Machine-learning estimates, not calculations

ML-predicted r2SCAN+rVV10 gives PdCoO₂(011̄2) (delafossite structure) with a Hf(0001) overlayer (remark: this method has passed no lab check, and failed one on pairs that react) a separation work of 4.26 J/m2.